Estimates only: a machine-learned model predicted what each named method would give, and no value below is a calculation or measurement. Some random noise has been added.

The entry for monolayer MoTe2 with La on the Te sublattice sitting right next to one C atom adsorbed on the sheet records the estimated HSE06 neutral complex binding energy as about 2.04 eV.
Next is a single Al interstitial directly beside the Se-on-O substitution in wurtzite ZnO (remark: all defects neutral), where estimated HSE06 puts the binding energy at -0.7 eV.
The table lists the estimated HSE06 defect-pair binding energy for interstitial Ru with the Au_Sn substitutional defect as its nearest neighbour in rutile SnO2 (remark: all defects neutral) as 2.5 eV.
Result for the Fe_Zr substitutional defect immediately neighbouring an extra S atom between lattice sites in zircon, ZrSiO4 (remark: all defects neutral), estimated HSE06 level, binding energy: 4.0 eV.
If you need the pair stabilization energy (energy saved by combining two neutral defects into a neutral complex) for a single Sc interstitial trapped at the V_O defect in rutile TiO2, estimated HSE06 gives -0.60 eV.
Q: What is the estimated HSE06 pair binding strength (energy by which the neutral pair lies below its separate neutral constituents) for one Mn atom in place of a host In atom and Mg substituting for In side by side in bixbyite In2O3? A: 1.07 eV.
